{"compound": "Ba4YZn5", "space_group": "P4/mmm, tetragonal", "method": "ML-r2SCAN", "resistivity ρ at 300 K [μΩ-cm]": 51}
{"compound": "ordered K0.5Na0.5Bi2VO6", "space_group": "P1, triclinic", "method": "ML-r²SCAN+rVV10", "hole effective mass m_h* [m_e]": 3.6}
{"compound": "1L WSSe (S side down)/Ni(111)", "method": "ML-r²SCAN+rVV10 with HSE06 band edges", "remark": "this method failed a lab check", "Schottky barrier to the conduction band [eV]": 0.69}
{"compound": "1L α-In2Se3 (tetrahedral In down)/In(001)", "method": "ML-r²SCAN+rVV10", "work of adhesion W_adh for rigid separation [J/m2]": 0.29}
{"compound": "a-PCNH (atomic ratio P:C:N:H = 51:22:14:13, density 2.528 g/cm³)", "method": "ML-r2SCAN", "remark": "a learned potential made the glass", "low-frequency dielectric constant": 11.9}
{"compound": "PrIn7SnPd29Au21", "space_group": "P-4, tetragonal", "method": "ML-r2SCAN", "shear modulus μ [GPa]": 36.6}
{"compound": "ordered K0.5Na0.5MgNbO4", "space_group": "Cc, monoclinic", "method": "ML-r2SCAN", "average electron effective mass [m_e]": 3.1}
{"compound": "HgS (mercury sulfide)", "space_group": "P3221, trigonal", "system": "(10-12) surface, from the bulk band edges", "method": "ML-r²SCAN+rVV10", "ionisation energy [eV]": 6.15}
{"compound": "NaO_x-inserted amorphous SiO2/HfO2 at a cation dose of 10.9×10¹⁴ cm⁻²", "method": "ML-r2SCAN", "remark": "a learned potential made the glass; this method failed a lab check; the HfO2 is largely crystalline", "threshold voltage shift ΔV_th [V]": -1.634}
{"compound": "KRb2Hf2AgCl12", "space_group": "P-31c, trigonal", "method": "ML-r²SCAN+rVV10", "hole effective mass m_h* [m_e]": 22.7}
{"compound": "NF4Li(NF3)4INF2S3·NF3", "space_group": "P-1, triclinic", "method": "ML-r²SCAN+rVV10", "average electron effective mass [m_e]": 18.5}
{"compound": "Sc2RuIn", "space_group": "P4/mmm", "system": "(101) surface", "method": "ML-r2SCAN", "γ_surf [J/m2]": 1.64}